Q: What does ML-r2SCAN give for ZnGa3SnN5 in P21?
A: The lattice contribution to the thermal conductivity at 300 K (directional average, single isotope per element, r2SCAN + BTE) is 71 W/(m K).

Task: estimate the ML-r²SCAN+rVV10 result for I23 Bi12GeO20(110) on Fm-3m RbF(100) (remark: this method failed a lab check).
Answer: W_sep 0.4 J/m²

Q: What does ML-r2SCAN give for the Pb/O-terminated diamond(001) interface?
A: The interfacial energy γ is -1.8 J/m².

Q: What does ML-r2SCAN give for LaPdAuZn in R3m?
A: The predicted electronic band gap is 0.0 eV.

Q: What does ML-DD-RSH-CAM give for C on P's site in MgBeSn2P4 in I-4 (remark: further charges may be stable)?
A: The (0/-) charge transition level above the VBM is 0.2 eV.

Task: estimate the ML-r2SCAN result for Mn15Al4Fe5B8W8 in P3m1.
Answer: rigidity modulus 124 GPa

Q: What does ML-r2SCAN give for the (100) face of Ca2SnO4 in P4_2/ncm (from the bulk band edges)?
A: The E_vac − E_VBM is 6.5 eV.

Task: estimate the ML-r2SCAN result for Ti3Ag2Pt3 in Immm.
Answer: predicted electronic band gap 0.0 eV